Surrogate-model predictions

Formula  Symmetry  System  Method  Remark  Result
4H-SiC  P63mc  As on Si's site next to O on Si's site  ML-estimated HSE06  -  binding energy of the pair in charge state +3 -0.73 eV
polar orthorhombic HfO2  -  Mg on Hf's site next to interstitial Mn  ML-predicted HSE06  -  binding energy (positive if they attract) (between neutral defects) 5.87 eV
hafnon, HfSiO4  -  Sn on Si's site next to Ta on Hf's site  ML-estimated HSE06  shallow levels aren't counted  transition level below conduction band (0/-1) 1.8 eV
cubic BAs  F-43m  Al_B substitution next to Ti at a B site  ML-predicted HSE06  shallow levels aren't counted  +1/0 thermodynamic level below the CBM 0.77 eV
zinc-blende InP  -  N_int [+2]  estimated HSE06  -  migration energy 1.6 eV
diamond-cubic Ge  Fd-3m  interstitial Cr next to interstitial H  ML-predicted HSE06  -  binding energy (attraction positive) for Cr_i(+1) + H_i(0) → Cr_i–H_i(+1) 1.64 eV
rutile TiO2  P42/mnm  Cl_O-Nb_Ti complex  estimated HSE06  -  pair binding energy at total charge +4 -0.2 eV
CuAu-I ordered InGaAs2  P-4m2  one F atom in an interstitial position directly beside a vacancy left by a missing In atom, an ordered alloy  ML-HSE06  -  binding energy of the pair in charge state -2 0.71 eV
wurtzite GaN  P63mc  C-on-N substitution and Ti on the Ga sublattice side by side  ML-predicted HSE06  -  binding energy (positive if they attract) (Fermi level at the valence band's top) -0.26 eV
wurtzite AlN  -  substitutional Sn on the Al site directly beside an interstitial Cl atom  surrogate HSE06  -  binding energy of the neutral pair 2.35 eV
zinc-blende ZnTe  -  1NN complex of As at a site normally held by Te with substitutional Mg on the Zn site  ML-predicted HSE06  -  pair binding energy at total charge 0 0.28 eV
2H-WSe2  P63/mmc  Si substituting for Se next to a Na atom at an interstitial site  surrogate HSE06  -  pair binding energy at total charge 0 0.57 eV
zinc-blende AlAs  -  S in place of one As atom next to a Si atom occupying an Al site  ML-HSE06  -  energy released by the reaction S_As(+1) + Si_Al(+1) + e⁻ → S_As–Si_Al(+1) -0.15 eV
β-Ga2O3  -  P_O substitutional defect as a nearest neighbour of Mg occupying one Ga site  ML-estimated HSE06  shallow levels aren't counted  energy of the +2/0 transition below the conduction band bottom 1.74 eV
wurtzite ZnO  -  nearest-neighbor pair of an extra, interstitial beryllium atom and substitutional gallium on the zinc sublattice  surrogate HSE06  -  stabilization energy of the pair in Ga_Zn(+1) + Be_i(+2) + 2 e⁻ → Ga_Zn–Be_i(+1) -0.72 eV
bixbyite In2O3  -  Na on In's site next to Se on O's site  estimated HSE06  shallow levels aren't counted  thermodynamic charge transition level (0/-2) from the valence band 2.3 eV